Approximate values from a learned model (not simulated directly)

Within ML-DFT (r2SCAN), the (111) surface of GaNi2Cd [Pmma] is found to have a surface energy σ of 1.28 J/m^2.

Within ML-r²SCAN+rVV10, SiB$_{9.857}$N$_{3.429}$ glass (density 1.833 g/cm³) (remark: a learned potential made the glass) is found to have a modulus of elasticity of 148 GPa.

Br3 Cl4 H1 Rb8 [No. 166] was studied in ML-r²SCAN+rVV10, where its Tr(κ$_L$)/3 of the isotopically pure material at 300 K (BTE, r2SCAN functional) equals 0.76 W m-1 K-1.

Within an ML model of a learned potential, SiAsS glass (atomic ratio Si:As:S = 12:6:82) is found to have a specific mass of 1.96 g/cm^3.

Within ML-r²SCAN, quasi-harmonic to first order, Mo1 O26 Pa6 Sr5 W1 [No. 2] is found to have an average linear CTE at 300 K (r2SCAN) of 8.8 ×10⁻⁶ K⁻¹.

Cr3 K1 S3 [No. 176] was studied in ML-HSEsol, where its total (electronic + ionic) dielectric constant equals 9.8.

Within ML-DFT (r2SCAN), the Cu16 Hg7 S8 Se24 Si8 Sr1(001) surface [No. 8] is found to have a surface energy σ of 0.33 J/m^2.

Within ML-DFT (r2SCAN), Ge2 Si1 Sn1 [No. 115] is found to have a heat of formation of 0.06 eV atom⁻¹.

Within ML-DFT (r2SCAN), Ag3 Al11 Ba2 Sc2 [No. 12] is found to have a shear modulus of elasticity of 42.5 GPa.

La2NiPt2 [C2/m] was studied in ML-DFT (r2SCAN), where its plasma frequency equals 2.90 eV.

the GaAs$_{1-x}$Sb$_x$ (x = 0.875)–GaSb heterointerface, strained to AlAs (001) was studied in ML-HSE06 with spin–orbit coupling (remark: this method failed a lab check), where its ΔE$_v$ (GaAs$_{0.125}$Sb$_{0.875}$ relative to GaSb) equals -0.10 eV.

Cu(111) on KBr(001) (rock salt structure) was studied in ML-r²SCAN+rVV10 (remark: this method failed a lab check), where its separation work equals 0.42 J/m^2.

Within ML-r²SCAN+D4, Hg7Sn5F18 [P321] is found to have a heat of formation of -2.03 eV atom⁻¹.

As2 Mn9 Se6 [No. 25] was studied in ML-DFT (r2SCAN), where its heat of formation equals -0.75 eV atom⁻¹.

In$_{33.1}$Sn$_{3.1}$Ga$_{3.1}$O$_{60.6}$ glass was studied in ML-r²SCAN+rVV10 (remark: a learned potential made the glass), where its modulus of elasticity equals 111 GPa.

The (20-21) surface of TaCoRu [P63/mmc] was studied in ML-DFT (r2SCAN), where its surface energy σ equals 2.82 J/m^2.